Within ML-r2SCAN with HSE06 band edges, the point defect Al_Be in HgBeSe₂ (I-42d, tetragonal) (remark: further charges may be stable) is found to have a transition level below conduction band (+1/0) of 0.00 eV.

Within ML-r2SCAN with HSE06 band edges, S on Zn's site in ZnS (P63mc) (remark: further charges may be stable) is found to have a transition level below conduction band (+1/0) of 2.70 eV.

The point defect Hᵢ in HgCd₂S₃ (Cc, monoclinic) was studied in ML-r2SCAN+rVV10 with HSE06 band edges (remark: further charges may be stable), where its transition level below conduction band (+1/0) equals 0.00 eV.

Vanadium incorporated on the Al sublattice in BaAl(BO₃)F₂ (P-62c, hexagonal) was studied in ML-r2SCAN with HSE06 band edges (remark: further charges may be stable), where its transition level below conduction band (+1/0) equals 5.32 eV.

Within ML-r2SCAN+rVV10 with HSE06 band edges, the point defect Sb_Si in SiS₂ (I4₁/acd, tetragonal) (remark: further charges may be stable) is found to have a transition level below conduction band (+1/0) of 2.03 eV.

La on Ca's site in CaB2C2 (I4/mcm) was studied in ML-r2SCAN with HSE06 band edges (remark: further charges may be stable), where its transition level below conduction band (+1/0) equals 0.03 eV.

Within ML-r2SCAN+rVV10 with HSE06 band edges, the point defect Hᵢ in V₁₅P₆₄S (C2, monoclinic) (remark: further charges may be stable) is found to have a transition level below conduction band (+1/0) of 0.48 eV.

Within ML-r2SCAN with HSE06 band edges, the point defect C_N in Li₃BN₂ (P2₁/c, monoclinic) (remark: further charges may be stable) is found to have a transition level below conduction band (+1/0) of 4.07 eV.